| Crystal | Space group | Theory | Estimated band gap Eg [eV] |
|---|---|---|---|
| Sc₃GeAu₂ | No. 194 | ML-r2SCAN+rVV10 | 0.00 |
| Zr3Sn2Sb2C3O17 | Cm | ML-r2SCAN+rVV10 | 3.22 |
| ordered Ge₀.₂₅Si₀.₇₅C | No. 166 | ML-DFT (r2SCAN) | 1.61 |
| V₄Na₃B₁₀F₂ | No. 131 | ML-DFT (r2SCAN) | 0.00 |
| LaSb₃S₆ | No. 7 | ML-DFT (r2SCAN) | 1.48 |
| Zr₃KO₂N₂ | No. 186 | ML-DFT (r2SCAN) | 0.00 |
| Y6AlGaIr4 | P4/mmm | ML-DFT (r2SCAN) | 0.00 |
| Ru₄La₈Sr | No. 12 | ML-DFT (r2SCAN) | 0.00 |
| In24GeBi22S | Cmc21 | ML-r2SCAN+rVV10 | 0.00 |
| Mg3Al14C6N8 | P-3 | ML-r2SCANh | 2.22 |
| HfAl7Cr4Cu5Ag | F-43m | ML-DFT (r2SCAN) | 0.00 |
| HfMnBi₂S₆ | No. 31 | ML-r2SCAN+rVV10 | 1.23 |
| V₂AlMn₂Se₈ | No. 44 | ML-DFT (r2SCAN) | 0.00 |
| Be₂BaO₃ | No. 11 | ML-DFT (r2SCAN) | 4.64 |
| AgTa3Te3 | P21/m | ML-DFT-PBEsol | 0.00 |
| YC₃ | No. 51 | ML-DFT (r2SCAN) | 0.00 |